Estimates for ideal, clean interfaces

Crystal  Functional  Remark  Result
P6/mmm BaAg5(11-21) on Pm-3m ErMg(110)  estimated r2SCAN+rVV10  -  interface separation energy 1.9 J m-2
Nb (110) covered by Ta3Al2C (110)  estimated r2SCAN+rVV10  -  interface separation energy 4 J m-2
P42/mnm MoO2(100) on Pna21 BeSiN2(100)  estimated r2SCAN+rVV10  this method failed a lab check: work of separation  interface separation energy 2.1 J m-2
WS2 (0001) covered by InN (11-20)  estimated r2SCAN+rVV10  -  interface separation energy 0.4 J m-2
Rb2Te (110) covered by Dy2O3 (110)  estimated r2SCAN+rVV10  -  interface separation energy 0.6 J m-2
BaZrO3 (100) covered by YPO4 (110)  estimated r2SCAN+rVV10  -  interface separation energy 1.1 J m-2
Li(110) on V2C(110) (ζ-Fe2N structure)  estimated r2SCAN+rVV10  this method has passed no lab check, and failed one on pairs that react  work of interfacial separation per unit area 2.2 J m-2
cubic SrZrO3 (110) covered by BaMoO4 (001)  estimated r2SCAN+rVV10  -  interface separation energy 1 J m-2